beryllium rhodium oxide (Be35RhO36) (P3m1), oxygen interstitial migration, ion charge: -2, path: the easiest | ML-HSE06 on a learned potential's paths | migration barrier 1.1 eV
ordered Ge0.5Si0.5S (I-42d) | ML-DFT-r2SCAN | mean linear thermal expansion at 300 K 10 ppm/K
amorphous Sr36Sb27Al19Sc18 oxide | an ML model of a learned potential | density 4.1 g/cm³
V-Fe-Ni compound V2FeNi6 (C2/m), (021) face | ML-DFT-r2SCAN | surface energy 2.7 J/m²
titanium manganese aluminum germanide (Ti2Mn3AlGe) (P-3m1), (10-16) face | an ML model of the study of adsorption in HSE06 (starting from r²SCAN's structures) | adsorption energy of O by HSE06 -2.4 eV
NdIn4SbTe3As (I4/mmm) | ML-DFT-HSE06 (remark: 4f levels left out) | predicted band gap 0.0 eV
HScO2 (R-3m) | ML-DFT-r2SCAN | electronic permittivity 3.6
SrZnBiH (P3m1) | ML-DFT-r2SCAN | shear modulus 27 GPa
zirconium ruthenium oxide (Zr15RuO24) (P1) | ML-r²SCAN+U | electron effective mass 10 electron masses
Tm0.7Nb0.3O1.54N0.17/SiGe3 stack | ML-r²SCAN with hybrid band edges (remark: a learned potential made the glass; this method failed a lab check; 4f levels left out) | electron barrier 1.6 eV
Zn3(AsO4)2 (P-1), neutral arsenic vacancy defect (VAs), μ_As at the As-rich limit | ML-DFT-r2SCAN | formation energy 9.0 eV
CaSnSe2 (R-3m), F on Se's site | ML-DD-RSH-CAM (remark: further charges may be stable) | transition level above valence band (+1/0) 1.2 eV
C2/m BaBiO3(111) on Fd-3m MgAl2O4(110) | ML-r²SCAN+rVV10 (remark: this method failed a lab check) | work of separation 2.0 J/m²
Ti-Ta-Ru compound TiTa6Ru5 (Cmmm), (201) face | ML-r²SCAN+rVV10 | work function 4.3 eV
(001)-oriented Y6InSe3S2 surface (C2/m) | ML-r²SCAN+rVV10 | work function 3.6 eV
non-crystalline silicon magnesium oxide (Mg/(Si+Mg) = 0.1) | ML-DFT-HSE06 (remark: a learned potential made the glass) | predicted gap with tail states 5.9 eV
junction between β-Al1.5In0.25Ga0.25O3 and β-(Al0.375Ga0.625)2O3 (substrate: β-Al0.25In0.25Ga1.5O3(010)) | an ML model of a dielectric-dependent hybrid + spin-orbit coupling (remark: this method failed a lab check) | hole barrier from the first layer into the second -0.2 eV
hafnium tin carbide (Hf6Sn2C5) (R-3m), (10-11) face | an ML model of the study of adsorption in HSE06 (starting from r²SCAN's structures) | adsorption energy of NH3 by HSE06 -1.2 eV
Tl5InO4 (P21/c), (10-2) surface | ML-r²SCAN+rVV10 | surface energy 0.3 J/m²
La2SiCl2 (P-3m1) | ML-r²SCAN+rVV10 | predicted band gap 0.5 eV
ordered MgGe0.5Si0.5N2 (Cm), phosphorus dopant on a silicon site (PSi) | ML-r²SCAN with HSE06 band edges (remark: further charges may be stable) | transition level above valence band (0/-1) 3.6 eV
yttrium chromium iron silicide (YCrFeSi2) (P4/nmm), (103) face | ML-DFT-r2SCAN | surface energy 1.7 J/m²
Ni2CO4 (Ccc2) | ML-r²SCAN and r²SCAN+rVV10 | static dielectric constant 8
BaF2(110) (fluorite structure) covered by Ni(111) | ML-r²SCAN+rVV10 with HSE06 band edges | electron barrier 3.7 eV